Pnma Sn2S3(101) on P63/mmc MoTe2(0001) by ML-r²SCAN+rVV10 with HSE06 band edges => valence offset (film less substrate) 0.03 eV